Formula	Symmetry	Functional	Electronic permittivity
Ba1 Sr5 Te6	C2/m	ML-hybrid DFT (HSE06)	5.31